Surrogate-model predictions (not first-principles results):

Calculations on Zn(0001) on C(001) (diamond structure) with ML-r2SCAN+rVV10 (remark: this method failed a lab check) yield a work of separation of 2.16 J/m².
With ML-r2SCAN, we obtain for BaCa3O4 (barium calcium oxide) in R-3c, #167 a mean electron mass of 0.69 electron masses.
With ML-HSE06+D3, we obtain for GaSbO2S in Pnma, #62 an energy of formation of -1.22 eV per atom.
Calculations on intermetallic NiRuPt4 in I4/mcm, #140 with ML-r2SCAN yield a shear modulus of 97 GPa.
With ML-r2SCAN, we obtain for CaGe4O9 in P321, #150 a shear modulus of 40.3 GPa.
Calculations on the cubic AlSb (110)/trigonal CaMg2Bi2 (0001) heterojunction with ML-r2SCAN+rVV10 with HSE06 band edges yield a valence offset (film less substrate) of -0.73 eV.
With ML-r2SCAN+rVV10, we obtain for rhombohedral RbLuO2 (0001) with a cubic FeNi3 (111) overlayer (remark: this method failed a lab check) a work of separation of 0.53 J/m².
Calculations on the In0.1875Al0.6875Ga0.125N–Al0.125Ga0.875N heterointerface, coherently strained to (0001)-oriented AlN with ML-HSE06 + SOC (remark: this method failed a lab check) yield a hole barrier from the first layer into the second of -0.17 eV.
With ML-r2SCAN+rVV10, we obtain for HgCd2Te3 (mercury cadmium telluride) in Cmc2_1, #36 an estimated band gap of 0.64 eV.
With ML-r2SCAN+rVV10, we obtain for TaN (11-20) (P-6m2) with a tetragonal InGaSb2 (100) [zincblende (110)] overlayer (remark: this method failed a lab check) a work of separation of 2.09 J/m².
Calculations on ZnTe/GaAs on GaSb(001) with ML-HSE06 + SOC (remark: this method failed a lab check) yield a hole barrier from the first layer into the second of -0.41 eV.
Calculations on the V(Te) defect in CsHoHgTe3 (cesium holmium mercury telluride) in Cmcm, #63 (under the most favorable growth conditions for the defect) with ML-r2SCAN+rVV10 with HSE06 band edges (remark: further charges may be stable) yield a formation energy with Fermi level in mid gap of 1.17 eV.
Calculations on Sc6Ti3Zn21Ni2Pd10 in I4/mmm, #139 with ML-r2SCAN yield an energy of formation of -0.52 eV per atom.
With ML-r2SCAN+rVV10 with HSE06 band edges, we obtain for the tetragonal BaTe2 (112)/orthorhombic Ta3N5 (001) heterojunction, fit 3 a valence offset (film less substrate) of 1.46 eV.
With ML-r2SCAN, we obtain for a-Sc0.98Al0.02O1.245N0.17 (remark: a learned potential made the glass) an estimated gap with tail states of 3.16 eV.
Calculations on AsS8Cl3 in P-1, #2 with ML-HSE06 yield an estimated band gap of 3.23 eV.